Estimates for ideal, clean interfaces

Formula; Theory; Remark; Interface separation energy [J m⁻²]
Cu₃Sn(100) (Pmmn) grown on CaMg₂Sb₂(0001) (P3̄m1); ML-estimated r2SCAN+rVV10; this method failed a lab check: work of separation; 0.95
HoAs(100) (Fm3̄m) grown on Ta₂N(112̄1̄) (P3̄1m); ML-estimated r2SCAN+rVV10; -; 2.22